{"compound": "BeZnTe2", "space_group": "Pmn21", "method": "ML-r2SCAN+rVV10", "estimated bandgap energy [eV]": 2.03}
{"compound": "Al4TeO8", "space_group": "P-1", "method": "ML-r2SCAN+U", "estimated bandgap energy [eV]": 3.51}
{"compound": "Dy4Sn3O12", "space_group": "P-1", "method": "ML-r2SCAN", "remark": "4f levels left out", "estimated bandgap energy [eV]": 3.38}
{"compound": "SiGeHN2", "space_group": "C2/c", "method": "ML-r2SCAN+rVV10", "estimated bandgap energy [eV]": 3.05}